Q: What does ML-r²SCAN+rVV10 give for monolayer PbI₂ supported on Rh (111)?
A: The unrelaxed work of separation is 0.70 J/m².

Q: What does ML-r²SCAN+rVV10 give for a-SiTiOx (Si:Ti = 97:3) (remark: a learned potential made the glass)?
A: The density is 2.23 g/cm³.

Q: What does ML-r²SCAN+rVV10 give for the TaN-terminated ε-TaN-structured TaN (0001)/Ba (110) interface (remark: this method failed a lab check)?
A: The work of separation is 2.37 J/m².

Q: What does ML-HSE06 + spin-orbit coupling give for AlAs0.4375P0.5625/In0.3125Al0.6875As0.875P0.125 on GaAs0.5P0.5(110) (remark: this method failed a lab check)?
A: The hole barrier from the first layer into the second is -0.66 eV.